ML estimates for real and hypothetical materials (not simulated directly):

compound, symmetry, functional, remark, result
HfZr₄N₆, Cmcm, ML-r²SCAN, -, reflectivity at 633 nm 22.9 %
Sc₃Cu₄Al₇, P3m1, ML-r²SCAN, -, absorption cross section per unit volume of a small sphere in water from 400 to 700 nm 14.2 μm²/μm³
SrCuP₄O₁₂, C2/c, ML-r²SCAN, -, Θ_D from the first moment of the phonon DOS 985 K
CaLa₂TiBi₂, P4/nmm, ML-r²SCAN, -, R at the reflectance dip 34.5 %
Pd₂Si (0001) covered by Rh (111), -, ML-r2SCAN+rVV10, this method failed a lab check, equilibrium wetting angle θ_eq 67 deg
La₆Pd₂C, P2₁/c, ML-r²SCAN, -, ρλ product along the least favorable axis 39.4 ×10⁻¹⁶ Ω m²
non-crystalline 73WO₃·27HfO₂, -, ML-r2SCAN+rVV10, a learned potential made the glass, average bond length 1.919 Å
BaZnCr2O8, R-3, ML-r2SCAN+SOC, -, k-linear conduction-band spin-splitting coefficient 0.0000 eV Å